# Predictions of a model fitted to DFT for materials that may not exist (not calculations)

crystal; theory; remark; ΔVt [V]
amorphous SiO2/HfO2 with an oxide layer of 75% Cs and 25% Th; ML-r²SCAN; "a learned potential made the glass; this method failed a lab check; the HfO2 is largely crystalline"; -1.699